Machine-learning estimates, not calculations

Im-3m V(111) on R-3m RbLuO2(10-14) / estimated r2SCAN+rVV10 (remark: this method failed a lab check: work of separation) / work per unit area to separate the interface into two free surfaces: 1.57 J/m²
monoclinic titanium monoxide (001) covered by orthorhombic platinum silicide (101) / estimated r2SCAN+rVV10 / work per unit area to separate the interface into two free surfaces: 2.37 J/m²
orthorhombic lanthanum indate (100) covered by γ-AgI (110) / estimated r2SCAN+rVV10 / work per unit area to separate the interface into two free surfaces: 0.5 J/m²
monoclinic zinc metasilicate (110) covered by cubic YZn (100) / estimated r2SCAN+rVV10 (remark: this method failed a lab check: work of separation) / work per unit area to separate the interface into two free surfaces: 2.39 J/m²
Fm-3m Rh(110) on P42/mnm MgF2(100) / estimated r2SCAN+rVV10 (remark: this method failed a lab check: work of separation) / work per unit area to separate the interface into two free surfaces: 0.5 J/m²
loellingite iron diarsenide (010) covered by hexagonal aluminum diboride (10-11) / estimated r2SCAN+rVV10 (remark: this method failed a lab check: work of separation) / work per unit area to separate the interface into two free surfaces: 1.45 J/m²
rhombohedral RbTmS2 (10-14) covered by orthorhombic copper monotelluride (001) / estimated r2SCAN+rVV10 (remark: this method failed a lab check: work of separation) / work per unit area to separate the interface into two free surfaces: 0.3 J/m²
cubic boron arsenide (111)A covered by 1T-PdTe2 (0001) / estimated r2SCAN+rVV10 (remark: this method failed a lab check: work of separation) / work per unit area to separate the interface into two free surfaces: 0.46 J/m²
orthorhombic IrGe (101) covered by rhombohedral bismuth (01-12) / estimated r2SCAN+rVV10 / work per unit area to separate the interface into two free surfaces: 1.72 J/m²
tetragonal strontium disulfide (001) covered by cubic ScPdSb (100) / estimated r2SCAN+rVV10 / work per unit area to separate the interface into two free surfaces: 2.52 J/m²
Al(111) on B-ended MgB2(10−14) (aluminium diboride structure) / estimated r2SCAN+rVV10 (remark: this method has passed no lab check, and failed one on pairs that react) / reversible work per unit area to separate the interface into two free surfaces: 1.66 J/m²
interface between zirconium (0001) and rhenium diboride-structured rhenium diboride (11−20) / estimated r2SCAN+rVV10 (remark: this method has passed no lab check, and failed one on pairs that react) / reversible work per unit area to separate the interface into two free surfaces: 5.28 J/m²